Calculated results with some random noise added

approximate DFT-HSE06 predicts that a complex of S substituting for O and Sr substituting for Hf in baddeleyite-type HfO2 has a binding energy (positive if they attract) (S_O(+4) + Sr_Hf(-2) → S_O–Sr_Hf(+2)) of 2.8 eV.
approximate DFT-HSE06 predicts that a complex of Ga substituting for Al and Si substituting for Al in theta-Al2O3 has a binding energy (positive if they attract) (between neutral defects) of 0.77 eV.
approximate DFT-HSE06 predicts that a complex of Si substituting for Ga and a native N interstitial in wurtzite GaN has a binding energy (positive if they attract) (Si_Ga(+1) + N_i(+1) → Si_Ga–N_i(+2)) of -0.39 eV.
approximate DFT-HSE06 predicts that Ti on Ga's site next to interstitial H in β-Ga2O3 (C2/m) has a binding energy (positive if they attract) (Ti_Ga(0) + H_i(+1) → Ti_Ga–H_i(+1)) of -0.31 eV.
approximate DFT-HSE06 predicts that a complex of Ga substituting for Al and Si substituting for Al in wurtzite AlN (P63mc, No. 186) has a binding energy (positive if they attract) (between neutral defects) of 0.4 eV.
approximate DFT-HSE06 predicts that Mg on Si's site next to Sc on Si's site in 4H-SiC (P63mc) has a binding energy (positive if they attract) (Mg_Si(-1) + Sc_Si(-1) → Mg_Si–Sc_Si(-2)) of 0.05 eV.